Values estimated by a neural network for possibly hypothetical materials:

With ML-r2SCAN, we obtain for Ta17C9N10 (space group I-42d) a predicted band gap of 0.00 eV. Calculations on a neutral rhenium monovacancy (V_Re) in Cr9Cu3Re3Au (space group Fm-3m) (μ_Re at the Re-rich limit) with ML-r2SCAN yield a defect formation energy of 2.44 eV. Calculations on an InAlP (In content 37.5%)/HgCdS (Hg content 50%) heterostructure, coherently strained to (001)-oriented In0.25Al0.75As with ML-HSE06+SOC (remark: this method failed a lab check) yield an electron barrier from the first layer into the second of -1.09 eV. Calculations on KNaTa2O6 (space group Fm-3m) with ML-r2SCAN yield a bulk modulus of 202 GPa. With ML-r2SCAN, we obtain for 31.6Al2O3–50SiO2–18.4ZnO glass (mol%) (remark: a learned potential made the glass) a static dielectric constant of 6.87. With ML-G0W0 with spin-orbit coupling, we obtain for In3Hg6Au3Se2S6O4 (space group P2) a predicted band gap of 1.62 eV. Calculations on HfMg6Se6S2 (space group Fm-3m) with ML-r2SCAN yield a mean electron mass of 0.62 electron masses. Calculations on CdAgIr3N9F12 (space group P-1) with ML-HSE06 yield an electronic permittivity of 2.80.